Approximate values: calculated results with some random noise added.

As for a Si–vacancy defect pair (Si_{B}–V_{N}) in zinc blende boron nitride, the trap level Et − Ev (2−/1−) with approximate PBE0 comes out at about 4.7 eV.
The approximate PBE0 value of the trap level Et − Ev (1+/3+) for a C–Hf defect pair (C_{O}–Hf_{Zr}) in monoclinic zirconia (No. 14) is about 3.1 eV.
The approximate r2SCAN number for the trap level Et − Ev (2−/1−) of a Sn–O defect pair (Sn_{Si}–O_{i}) in alpha-quartz silica (No. 154) (remark: the host may rearrange around Sn_Si–O_i(-1)) is 3.17 eV.
For a Ga–vacancy defect pair (Ga_{Si}–V_{Si}) in 4H-silicon carbide (remark: Ga_Si–v_Si can rearrange into a lower defect), we find the approximate r2SCAN trap level Et − Ev (3−/2−) to be 2.44 eV.
Next is Sc on Al's site next to a vacancy of Al in wurtzite AlN (P63mc) (remark: Sc_Al–v_Al can rearrange into a lower defect), where approximate r2SCAN puts the trap level Et − Ev (0/1+) at 0.0 eV.
